ML-DFT (r2SCAN) gives a single lanthanum impurity atom in manganese metal (space group #217) a dissolution energy from the elemental solute of 1.44 eV.